ML estimates for real and hypothetical materials (not calculations):

ML-r2SCAN and r2SCAN+rVV10 predicts that Zn$_{2}$Al$_{4}$MgTe$_{9}$ [Cm, No. 8] has a static dielectric constant of 10.